compound	symmetry	method	absorptive part of the interband relative permittivity at 1.5 eV
Y2RhIr	Cm	ML-DFT-r2SCAN	28.0